Neural-network predictions for possibly hypothetical materials (not first-principles results):

When α-CdP2(100) grown on orthorhombic InBr(010) is calculated with ML-r²SCAN+rVV10, the interfacial dipole shift is 0.32 eV.

When KBiSe2 in R-3m is calculated with ML-r²SCAN+rVV10, the Young's modulus is 59 GPa.

We ran ML-DFT-r2SCAN on monoclinic ThIrH3 in No. 11 and found that its 33 component of the elastic stiffness tensor in Voigt notation is 187 GPa.

We ran ML-DFT-r2SCAN on tetragonal HfGe2Pt2 in No. 127 and found that its interband imaginary permittivity ε″ at 0.5 eV is 47.

When Bi2Te3 in P21/m is calculated with ML-r²SCAN+rVV10 and r²SCAN, the Fröhlich α (holes) is 0.68.

We ran ML-r²SCAN shifted to the HSE06 gap on orthorhombic SrLaInGa3B3O13 in No. 17 and found that its long-wavelength birefringence is 0.0253.

We ran ML-DFT-r2SCAN on tetragonal HfBeCu15As6S in No. 99 and found that its density of states at the Fermi level is 0.196 per eV per atom.

We ran ML-HSE06 + SOC on the InGaAs (In fraction 0.75)/In0.875Al0.125As0.1875P0.8125 interface, coherently strained to (001)-oriented InP and found that its predicted band gap Eg of In0.75Ga0.25As is 0.447 eV.

We ran ML-DFT-r2SCAN on monoclinic La3RuIn in No. 12 and found that its Curie-Weiss temperature θCW is 57 K.

We ran ML-DFT-r2SCAN on InAuMg in Cmm2 and found that its smallest principal plasma frequency is 5.75 eV.

We ran ML-r²SCAN+rVV10 on orthorhombic Sr2YInS5 in No. 36 and found that its longitudinal sound velocity is 4.51 km/s.

We ran ML-DFT-r2SCAN on tetragonal Ti3Co2Ga in No. 123 and found that its absorption cross section per unit volume of a small sphere in water from 700 to 1350 nm is 4.57 μm²/μm³.

When Ti5Si2Bi2 in Cmce is calculated with ML-DFT-r2SCAN, the colour parameter L* is 73.3.

We ran ML-r²SCAN+rVV10 with HSE06 band edges on P63cm YInO3(11-20) on Fm-3m GeTe(100) and found that its conduction band discontinuity ΔEc (positive if higher in YInO3) is -0.18 eV.

When monoclinic Sc8Ti10N21 in No. 8 is calculated with ML-DFT-r2SCAN, the 11 component of the elastic stiffness tensor in Voigt notation is 422 GPa.

We ran ML-r²SCAN+rVV10 with HSE06 band edges on Tl on Pb's site in PbO in Pbcm (in the growth that favours it most) (remark: further charges may be stable) and found that its E_f(q = -1, EF = E_VBM) is 1.74 eV.